Estimates, from a fitted model

BaSbO<sub>2</sub>Br is known to have a room-temperature ML-estimated fundamental band gap of 3.7 eV.

Mg<sub>1.98</sub>Ni<sub>0.02</sub>Ge is known to have a room-temperature ML-estimated fundamental band gap of 0.67 eV.

Sm<sub>3</sub>Ge<sub>2</sub>Cl<sub>3</sub>O<sub>7</sub> is known to have a room-temperature ML-estimated volume per atom of 15.8 Å³ per atom.

Na<sub>2</sub>Cd<sub>3</sub>Si<sub>2</sub>Se<sub>8</sub> is known to have a room-temperature ML-estimated fundamental band gap of 2.6 eV.

Rb6BiTe4I19 is known to have a room-temperature ML-estimated direct gap of 2.29 eV.

ZrCu<sub>3</sub> is known to have a room-temperature ML-estimated heat of formation of -0.23 eV/atom.

CuCSO is known to have a room-temperature ML-estimated ionization energy of 6.17 eV.

Cd3Sb1.8P0.2 is known to have a room-temperature ML-estimated fundamental band gap of 0.09 eV.

LiGa<sub>2</sub>AgO<sub>4</sub> is known to have a room-temperature ML-estimated heat conductivity of 92 W/(m K).

Dy4Mo5Br2 is known to have a room-temperature ML-estimated highest optical mode frequency of 31.9 meV.

MnPtP is known to have a room-temperature ML-estimated volume modulus of 99 GPa.

Zr<sub>0.58</sub>Ni<sub>2</sub>Sn<sub>2.42</sub> is known to have a room-temperature ML-estimated hardness of 3.31 GPa.

SbN is known to have a room-temperature ML-estimated volume modulus of 58 GPa.

Cs<sub>2</sub>Te<sub>2</sub>As is known to have a room-temperature ML-estimated volume per atom of 43 Å³ per atom.

SiV<sub>4</sub>S<sub>8</sub> is known to have a room-temperature ML-estimated low-frequency dielectric constant of 15.

Sr<sub>3</sub>GeS (Pnma) is known to have a room-temperature ML-estimated fundamental band gap of 1.0 eV.